Calculated results with some random noise added

Q: What does approximate r2SCAN give for Ga migration by the interstitial mechanism in HfZrO4 (Pc) (ordered ferroelectric, charge +3)?
A: The migration barrier (along [1 0 0]) is 1.69 eV.

Q: What does approximate r2SCAN give for Cl migration by the interstitial mechanism in MgO (Fm-3m) (rock-salt, charge +1)?
A: The migration barrier (in all three dimensions) is 1.95 eV.

Task: estimate the approximate r2SCAN result for migration of the zinc interstitial in boron arsenide (F-43m) (zinc-blende, charge state +2).
Answer: migration barrier (in all three dimensions) 1.48 eV

Task: estimate the approximate HSE06 result for migration of the tungsten interstitial in gallium arsenide (charge state 0) (remark: At the highest saddle the closed shell isn't the lowest electronic state; If the spin changes on the way, to 2 unpaired electrons, the barrier in r2SCAN in the smaller cell could be as low as 1.54 eV).
Answer: migration barrier (in all three dimensions) 2.24 eV

Task: estimate the approximate HSE06 result for diffusion of gallium-site tin via gallium vacancies in gallium oxide (C2/m) (β-phase, charge state -2) (remark: r2SCAN's barrier changed by -0.33 eV from the smaller supercell to the larger, so it may not be converged in the cell's size).
Answer: migration barrier (along [0 1 0]) 2.82 eV

Q: What does approximate HSE06 give for diffusion of germanium-site antimony via germanium vacancies in germanium (charge state -2, unpaired electrons: 1) (remark: At the lowest form or the saddle a carrier is only weakly bound, and spreads over much of the supercell; The program warned of excitonic_instability at the lowest form or on the highest hop, so an electronic state may not be the lowest)?
A: The migration barrier (in all three dimensions) is 1.24 eV.

Task: estimate the approximate r2SCAN result for migration of the zinc interstitial in lanthanum oxide (P-3m1) (hexagonal, charge state 0).
Answer: migration barrier (within the (0 0 1) plane) 1.17 eV

Task: estimate the approximate r2SCAN result for Sn migration by the interstitial mechanism in YF3 (Pnma) (orthorhombic, charge +4).
Answer: migration barrier (along [0 1 0]) 1.25 eV

Task: estimate the approximate r2SCAN result for migration of the beryllium interstitial in yttrium oxide (Ia-3) (bixbyite, charge state +2).
Answer: migration barrier (in all three dimensions) 2.67 eV

Q: What does approximate r2SCAN give for migration of the fluorine interstitial in boron nitride (P63/mmc) (hexagonal, charge state -1)?
A: The migration barrier (within the (0 0 1) plane) is 0.77 eV.

Q: What does approximate HSE06 give for migration of the vanadium interstitial in strontium titanate (I4/mcm) (tetragonal, charge state +5)?
A: The migration barrier (in all three dimensions) is 1.77 eV.

Q: What does approximate r2SCAN give for Ga migration by the interstitial mechanism in SiO2 (P3221) (α-quartz, charge +3)?
A: The migration barrier (along [0 0 1]) is 0.04 eV.